Estimates for ideal, clean interfaces

Within ML-estimated r²SCAN+rVV10, P41212 Ti5Si4(100) on Pnma SrY2O4(100) (remark: this method failed a lab check: work of separation) is found to have a work of separation of 2 J/m². Within ML-estimated r²SCAN+rVV10, NaCl(100)/ScNiSb(100) is found to have a work of separation of 0.5 J/m². Within ML-estimated r²SCAN+rVV10, BaMoO₃(100)/SrS(100) (remark: this method failed a lab check: work of separation) is found to have a work of separation of 0.9 J/m². Within ML-estimated r²SCAN+rVV10, P42/mnm GeO2(110) on R3m ZrCl2(0001) is found to have a work of separation of 0.4 J/m².